Neural-network predictions:

* Np63ZnN64 [Fm-3m]: ML-r²SCAN predicted band gap 0.0 eV
* Au8PdAlS (013) surface [Pmm2]: ML-r²SCAN work function 5.1 eV